Estimated by a model fitted to DFT

Task: estimate the ML-HSE06 result for one N atom in place of a host O atom with one Sn atom in place of a host Hf atom as its nearest neighbour in monoclinic HfO2 (P21/c).
Answer: complex binding energy, N_O(-1) + Sn_Hf(0) → N_O–Sn_Hf(-1) 0.3 eV